Estimates, from a fitted model

# ML-estimated coefficient of linear thermal expansion [10⁻⁶ K⁻¹]; ML-estimated formation enthalpy per atom [eV/atom]
CaLa4O7: 13, -3.67
Ge3Mn2: 18, -0.11
SrW2O4: 8.0, -2.19
La0.86Ca0.14MnO3: 11, -2.96
Bi4SeO9: 14, -1.15
Ca3SbP: 15, -1.25
Cr2WS6: 9, -0.83
Tb0.92Y0.08: 11, -0.07